Approximate values from a learned model for possibly hypothetical materials:

- Cu3Au(111)–ML PdSe2 interface: ML-r2SCAN+rVV10 with HSE06 band edges (remark: this method failed a lab check) electron barrier 0.9 eV
- BaGe0.5Hf0.5O3/YInO3, pseudomorphic on NdScO3(001): an ML model of a dielectric-dependent hybrid + SOC (remark: this method failed a lab check) electron barrier from the first layer into the second -1.1 eV
- Ni4As3Ge [#166]: ML-r²SCAN formation energy -0.2 eV per atom
- Te8Cl7F [P-1]: ML-r2SCAN+rVV10 estimated band gap 1.3 eV
- PdCoZr2ThS6 [#8]: ML-r2SCAN+rVV10 mean lattice thermal conductivity with one isotope of each element at 300 K by the Boltzmann equation in r2SCAN 1.8 W/(m K)
- titanium magnesium oxynitride glass (Mg/(Ti+Mg) = 0.23, N/(N+O) = 0.2): ML-r2SCAN+rVV10 (remark: a learned potential made the glass) density 3.9 g/cm³
- Co3Cd6Zn3Se8S4 [#156]: ML-r2SCAN, with HSE06's ε∞ static dielectric constant 9
- TeO2(100) on Ba2ZrO4(110): ML-r2SCAN+rVV10 with HSE06 band edges valence offset (film less substrate) -0.2 eV
- AlSb(110) on rhombohedral Al2O3(01-12), fit 2: ML-r2SCAN+rVV10 with HSE06 band edges valence offset (film less substrate) 4.4 eV
- Zn(0001)/K2Se3(010): ML-r2SCAN+rVV10 (remark: this method failed a lab check) work of separation 0.6 J/m²
- P-3m1 Nd2O3(0001) on F-43m ScAs(110): ML-r2SCAN+rVV10 with HSE06 band edges (remark: 4f levels left out) valence offset (film less substrate) -2.4 eV
- ZnTe0.6875Se0.3125/In0.4375Ga0.5625As0.25P0.75, pseudomorphic on InP(001): ML-HSE06 + SOC (remark: this method failed a lab check) hole barrier from the first layer into the second 0.0 eV